Neural-network predictions for real and hypothetical materials (not simulated directly)

In$_3$AgPt$_2$Cl$_{12}$ (space group P2) by ML-DFT-HSE06 -> ε$_∞$ 3.76
In$_{0.5625}$Al$_{0.4375}$As–AlAs$_{0.4375}$Sb$_{0.5625}$ heterointerface (substrate: GaAs(001)) by ML-HSE06+SOC (remark: this method failed a lab check) -> conduction-band offset (AlAs$_{0.4375}$Sb$_{0.5625}$ minus In$_{0.5625}$Al$_{0.4375}$As) 0.03 eV
amorphous TiO$_2$-doped PbO (9 mol% TiO$_2$) by ML-r2SCAN with HSE06's shift (remark: a learned potential made the glass; this method failed a lab check) -> predicted Tauc gap 2.73 eV
Zr$_2$WN$_4$ (space group P6$_3$/m) by ML-DFT-r2SCAN -> ΔE$_f$ -1.32 eV atom⁻¹
LiGeSe$_2$ (space group C2/m), V$_{\mathrm{Ge}}$[0] center, under germanium-rich conditions by ML-DFT-r2SCAN -> E$_f$ 1.58 eV
amorphous Ge36La21S35Te8 by ML-DFT-r2SCAN (remark: a learned potential made the glass) -> static relative permittivity 24.3
Mg$_2$ZnO$_3$ (space group P$\bar{3}$m1), Cu$_{\mathrm{Zn}}$ center by ML-r2SCAN with HSE06 band edges (remark: further charges may be stable) -> acceptor level (0/-1) above E$_v$ 3.58 eV
single-layer WSSe (S side down) on a Tl(10$\bar{1}$0) electrode by ML-r2SCAN+rVV10 -> unrelaxed work of adhesion 0.41 J/m²
Pd$_4$S(100)/Ba$_2$ZnBi$_2$(010) interface by ML-r2SCAN+rVV10 with HSE06 band edges (remark: this method failed a lab check) -> Schottky barrier to the conduction band 0.23 eV
a-In$_2$O$_3$-Y$_2$O$_3$ (25 mol% Y$_2$O$_3$, balance In$_2$O$_3$) by ML-r2SCAN+rVV10 (remark: a learned potential made the glass) -> formation energy E$_f$ -2.28 eV atom⁻¹
a-Ge$_{27}$As$_{25}$Ga$_{18}$Sb$_{15}$Se$_{15}$ by ML-r2SCAN+D3 (remark: a learned potential made the glass) -> energy of formation -0.13 eV atom⁻¹
LiTiO(AsO$_4$) (lithium titanyl arsenate) (space group Pnma) by ML-DFT-r2SCAN (remark: without LO-TO splitting) -> highest-frequency Γ mode without LO–TO splitting 988 1/cm
a-SiO$_2$-MgO-Ta$_2$O$_5$ (molar ratio 49.4:38.2:12.4) by an ML model of a learned potential -> ρ$_{mass}$ 3.93 g/cc
Sr$_8$O (space group Fm$\bar{3}$m) by ML-DFT-r2SCAN -> ΔE$_f$ -0.56 eV atom⁻¹
La$_2$RuMn$_2$ (space group C2/m) by ML-DFT-HSE06 -> predicted energy gap 0.00 eV
Rb$_2$PaWO$_6$ (space group Fm$\bar{3}$m) by ML-DFT-r2SCAN -> predicted energy gap 0.00 eV
Zr$_{49}$Nb$_{36}$Si$_{15}$ amorphous alloy by ML-DFT-r2SCAN (remark: a learned potential made the glass; the modulus is about 15% above a fully relaxed glass's) -> Young's modulus 101 GPa
MoB(001)/BaCu$_2$O$_2$(001) interface by ML-r2SCAN+rVV10 with HSE06 band edges (remark: this method failed a lab check) -> Schottky barrier to the conduction band 1.04 eV
Y$_2$PdPt (space group P2$_1$/m) by ML-DFT-r2SCAN -> ΔE$_f$ -1.15 eV atom⁻¹
Ta$_3$InCu$_{16}$ (space group I4/m) by ML-DFT-r2SCAN -> electrical resistivity at 300 K 29.8 uOhm cm
Sn$_4$C (space group P2$_1$/m) by ML-DFT-r2SCAN -> electrical resistivity at 300 K 33.7 uOhm cm
SrGdAgTe$_3$ (space group Cmcm) by ML-DD-r2SCANH with spin-orbit coupling -> predicted energy gap 1.54 eV
C$_{10}$H$_6$CaN$_4$O$_4$ (space group I4$_1$/amd) by ML-r2SCAN+rVV10 -> predicted energy gap 3.54 eV
SrO$_2$·8H$_2$O (space group P2/c) by ML-DFT-r2SCAN -> shear modulus μ 13.5 GPa